Neural-network predictions for real and hypothetical materials (not calculations):

ML BiOBr in contact with Ta2Se by ML-r²SCAN+rVV10 → unrelaxed W_sep 0.27 J m-2
amorphous Sm0.8Si0.2O1.37N0.15 on GaN by ML-r²SCAN with hybrid band edges (remark: a learned potential made the glass; this method failed a lab check; 4f levels left out) → conduction band discontinuity ΔEc (positive if higher in Sm0.8Si0.2O1.37N0.15) 1.71 eV
β-AlGaO3–β-Ga2O3 heterointerface grown on β-Al0.5In0.5GaO3(−201) by an ML model of a dielectric-dependent hybrid with spin–orbit coupling (remark: this method failed a lab check) → valence band discontinuity ΔEv (positive if higher in β-AlGaO3) -0.14 eV
I in Mo at 450 K by ML-r2SCAN → intergranular segregation free energy -1.77 eV
amorphous Si72Ba23Ta5 oxynitride with 32% N by ML-r2SCAN (remark: a learned potential made the glass) → dielectric constant κ (static) 9.0
SnZn5Nd2 (Cmcm) by ML-r2SCAN → plasma frequency 2.92 eV
amorphous Ga76Mg24 oxynitride with 19% N by ML-r²SCAN+rVV10 (remark: a learned potential made the glass) → formation energy per atom (E_form) -1.89 eV per atom
Ta0.9Pr0.1O2.4/GaSb gate stack by ML-r²SCAN with hybrid band edges (remark: a learned potential made the glass; this method failed a lab check; 4f levels left out) → conduction band discontinuity ΔEc (positive if higher in Ta0.9Pr0.1O2.4) 1.39 eV
Hf3ZrTl4Cu4Te12 (P-1), temperature: 300 by ML-r2SCAN → isotopically pure average lattice thermal conductivity at 300 K (r2SCAN, BTE) 0.37 W/mK
film of Sn(110) on NaErS2(10-14) by ML-r²SCAN+rVV10 (remark: this method failed a lab check) → W_sep 0.45 J m-2
FeKH4P4O14 (P-1) by ML-HSE06 → high-frequency dielectric constant ε∞ 2.51
CaAgBr3 (R-3) by ML-r²SCAN+rVV10 → shear modulus 7.5 GPa
Bi2TeO6(010)/MgSe2(100) stack by ML-r²SCAN+rVV10 with HSE06 band edges → valence band discontinuity ΔEv (positive if higher in Bi2TeO6) -1.80 eV
BeSi3Hg6Se13 (P-3) by ML-HSE06 → high-frequency dielectric constant ε∞ 7.36
CaO(100)/rhombohedral MoS2(0001) stack by ML-r²SCAN+rVV10 with HSE06 band edges → valence band discontinuity ΔEv (positive if higher in CaO) -0.01 eV
melt-quenched amorphous S0.58Ge0.23Se0.09Si0.06Sb0.04 by ML-HSE06 (remark: a learned potential made the glass) → predicted band gap Eg excluding band-tail states 2.96 eV
film of SrZn2P2(10-11) on MgF2(110) by ML-r²SCAN+rVV10 (remark: this method failed a lab check) → W_sep 0.47 J m-2
Co4GaPO4F8 (Cc) by ML-r²SCAN+U → predicted bandgap 3.13 eV
Au2MoV4Li11O20 (P2_1/m) by ML-r2SCAN → incompressibility 67 GPa
Ga2AlLu9N3 (Pm) by ML-r²SCAN, quasi-harmonic to first order → direction-averaged linear expansion coefficient αL(300 K) computed with the r2SCAN functional 8.9 ppm/K
Y3CS (Pm-3m), (110) slab by ML-r²SCAN+rVV10 → surface energy 1.05 J m-2
β-(AlxGa1−x)2O3 (x = 0.625)–β-Ga2O3 heterointerface grown on β-Al0.25Ga1.75O3(001) by an ML model of a dielectric-dependent hybrid with spin–orbit coupling (remark: this method failed a lab check) → valence band discontinuity ΔEv (positive if higher in β-Al1.25Ga0.75O3) -0.18 eV
Ag7Y7Sr7Se8S14 (Cmcm) by ML-r²SCAN+rVV10 → ΔHf -1.83 eV per atom
TcMo8S15 (P3m1) by ML-r²SCAN+rVV10 → shear modulus 41.3 GPa
Be3CoMo2 (P6_3/mmc) by ML-r2SCAN → incompressibility 214 GPa
Co7Ti15Y14N37 (P-43m) by ML-r2SCAN → incompressibility 202 GPa
TiO2/InAs gate stack by ML-r²SCAN with hybrid band edges (remark: a learned potential made the glass; this method failed a lab check) → conduction band discontinuity ΔEc (positive if higher in TiO2) 1.92 eV
GaIn4MnS5 (P4/mmm) by ML-HSE06 → predicted bandgap 0.00 eV
Sn3Y5 (P6_3/mcm), (11-20) slab by ML-r2SCAN → surface energy 1.16 J m-2
BiRbSe2 (R-3m), (10-17) slab by ML-r2SCAN → surface energy 0.27 J m-2
AlV8Ge2 (C2/m), (001) slab by ML-r2SCAN → WF 4.25 eV
Os2YB2 (I4/mmm), (001) slab by ML-r2SCAN → WF 2.39 eV